## amorphous Sc0.9Ba0.1O1.45 on GaN
ML-r²SCAN with hybrid band edges results
remark: a learned potential made the glass; this method failed a lab check
conduction band offset (Sc0.9Ba0.1O1.45 minus GaN): 1.83 eV

## a-Hf0.6La0.4O1.8/InAlAs2 interface
ML-r²SCAN with hybrid band edges results
remark: a learned potential made the glass; this method failed a lab check
conduction band offset (Hf0.6La0.4O1.8 minus InAlAs2): 1.92 eV

## a-Si0.8Ge0.2O2/4H-SiC interface
ML-r²SCAN with hybrid band edges results
remark: a learned potential made the glass; this method failed a lab check
conduction band offset (Si0.8Ge0.2O2 minus 4H-SiC): 2.21 eV

## a-Er0.7Ga0.3O1.5/4H-SiC interface
ML-r²SCAN with hybrid band edges results
remark: a learned potential made the glass; this method failed a lab check; 4f levels left out
conduction band offset (Er0.7Ga0.3O1.5 minus 4H-SiC): -0.15 eV